Machine-learning estimates, not calculations

When Li(110) bonded to NbC(001) is calculated with ML-r²SCAN+rVV10 (remark: this method has passed no lab check, and failed one on pairs that react), the interface separation energy is 1.74 J/m^2.
When InSb(110) [F-43m] on a CaCN2(01-12) [R-3m] substrate is calculated with ML-r²SCAN+rVV10, the work of separation per unit area is 0.3 J/m^2.
We ran ML-r²SCAN+rVV10 on Cu(100) [Fm-3m] on a TiSi(210) [Pnma] substrate and found that its work of separation per unit area is 3.15 J/m^2.
We ran ML-r²SCAN+rVV10 on Ta6S(100) [C2/c] on a MoO2(100) [P42/mnm] substrate and found that its work of separation per unit area is 2.55 J/m^2.
When Zr5Te4(100) [I4/m] on a Bi2O2Se(101) [I4/mmm] substrate is calculated with ML-r²SCAN+rVV10 (remark: this method failed a lab check: work of separation), the work of separation per unit area is 0.38 J/m^2.
We ran ML-r²SCAN+rVV10 on SrMg2N2(0001) [P-3m1] on a ScCl3(0001) [R-3] substrate and found that its work of separation per unit area is 0.32 J/m^2.
We ran ML-r²SCAN+rVV10 on Er(0001) [P63/mmc] on a WS2(0001) [P63/mmc] substrate (remark: this method failed a lab check: work of separation) and found that its work of separation per unit area is 1.65 J/m^2.
When Fe(110) bonded to KCl(110) is calculated with ML-r²SCAN+rVV10 (remark: this method failed a lab check: a work of adhesion's change between two substrates), the interface separation energy is 0.63 J/m^2.
We ran ML-r²SCAN+rVV10 on CuAu(001) [P4/mmm] on a HgI2(001) [P42/nmc] substrate (remark: this method failed a lab check: work of separation) and found that its work of separation per unit area is 1.27 J/m^2.
When Fd-3m HfMo2(100) on Fm-3m Ir(110) is calculated with ML-r²SCAN+rVV10, the work of separation per unit area is 6.48 J/m^2.
We ran ML-r²SCAN+rVV10 on InBi(102) [P4/nmm] on a MgB2(10-10) [P6/mmm] substrate and found that its work of separation per unit area is 1.25 J/m^2.
We ran ML-r²SCAN+rVV10 on Sr2Ta2O7(010) [Cmcm] on a LiBr(100) [Fm-3m] substrate and found that its work of separation per unit area is 0.61 J/m^2.